Learned estimates of DFT results for materials that may not exist (not simulated directly):

We ran ML-r2SCAN on cubic ScCu5 (F-43m) and found that its shear sound velocity is 2.6 km s⁻¹.
We ran ML-r2SCAN on trigonal Nb3Ir10Pb6S12 (P3m1) and found that its shear sound velocity is 2.1 km s⁻¹.
We ran ML-r2SCAN on orthorhombic MnZn3SnW3 (Imm2) and found that its shear sound velocity is 2.6 km s⁻¹.
We ran ML-r2SCAN on monoclinic YMoZn11 (C2/m) and found that its shear sound velocity is 2.8 km s⁻¹.
We ran ML-r2SCAN on Ta3Si (P42/n) and found that its shear sound velocity is 2.6 km s⁻¹.
When triclinic Li2SnH2C4O6 (P-1) is calculated with ML-r²SCAN+rVV10, the shear sound velocity is 2.1 km s⁻¹.
When rhombohedral Co2ZnSi (R-3m) is calculated with ML-r2SCAN, the shear sound velocity is 3.5 km s⁻¹.
We ran ML-r2SCAN on rhombohedral Zr9Ga12Fe4Co2 (R-3m) and found that its shear sound velocity is 3.3 km s⁻¹.
When trigonal SiAs4Te7 (P-3m1) is calculated with ML-r2SCAN, the shear sound velocity is 2.1 km s⁻¹.
When tetragonal In2GaAlP4 (I-42m) is calculated with ML-r2SCAN, the shear sound velocity is 3.2 km s⁻¹.
When triclinic Be2Te2Se5 (P-1) is calculated with ML-r²SCAN+rVV10, the shear sound velocity is 1.6 km s⁻¹.
When monoclinic Nb8In2P3S2N (Cm) is calculated with ML-r2SCAN, the shear sound velocity is 3.1 km s⁻¹.
When orthorhombic Zn2NiSiS4 (Fmm2) is calculated with ML-r2SCAN, the shear sound velocity is 3.1 km s⁻¹.
We ran ML-r2SCAN on Mg3AgAu5 (P63/mcm) and found that its shear sound velocity is 1.4 km s⁻¹.
When rhombohedral Cu8Si2Sb2AsRu12 (R3m) is calculated with ML-r2SCAN, the shear sound velocity is 2.8 km s⁻¹.
We ran ML-r2SCAN on orthorhombic LaSc10Ga4Ni (Pnma) and found that its shear sound velocity is 3.0 km s⁻¹.
When Sr3Ni2Zn4 (C2/m) is calculated with ML-r2SCAN, the shear sound velocity is 1.8 km s⁻¹.
We ran ML-r2SCAN on tetragonal BaSr2Ca3 (P4/mmm) and found that its shear sound velocity is 1.7 km s⁻¹.
When monoclinic BaPb2GaGe (Pm) is calculated with ML-r2SCAN, the shear sound velocity is 1.4 km s⁻¹.
When orthorhombic La3Dy2Tl2Co3 (Fmmm) is calculated with ML-r2SCAN, the shear sound velocity is 1.6 km s⁻¹.
We ran ML-r2SCAN on monoclinic Y2Co2Ga2B (C2/m) and found that its shear sound velocity is 2.9 km s⁻¹.
We ran ML-r2SCAN on monoclinic V2(SO4)3 (C2/c) and found that its shear sound velocity is 3.8 km s⁻¹.
We ran ML-r²SCAN+rVV10 on monoclinic Ag2BrClF (C2/m) and found that its shear sound velocity is 1.2 km s⁻¹.
We ran ML-r2SCAN on tetragonal CrRhHg2 (P4/mmm) and found that its shear sound velocity is 1.7 km s⁻¹.
When tetragonal LaNiCuGe2 (P4/nmm) is calculated with ML-r2SCAN, the shear sound velocity is 2.8 km s⁻¹.
We ran ML-r2SCAN on Zn13Ga9 (C2/m) and found that its shear sound velocity is 1.8 km s⁻¹.
When hexagonal Zr3RhIr2In3 (P-62m) is calculated with ML-r2SCAN, the shear sound velocity is 2.3 km s⁻¹.
When tetragonal LaSi2Al2 (P4/nmm) is calculated with ML-r2SCAN, the shear sound velocity is 2.9 km s⁻¹.
We ran ML-r²SCAN+rVV10 on monoclinic PdBi4 (P21) and found that its shear sound velocity is 1.11 km s⁻¹.
When tetragonal Fe2TiPd3Ge4 (P-4m2) is calculated with ML-r2SCAN, the shear sound velocity is 2.2 km s⁻¹.
When tetragonal SrNi4SbHf2 (P4/mmm) is calculated with ML-r2SCAN, the shear sound velocity is 2.1 km s⁻¹.
When Gd4MgCa3O12 (P-1) is calculated with ML-r2SCAN, the shear sound velocity is 3.1 km s⁻¹.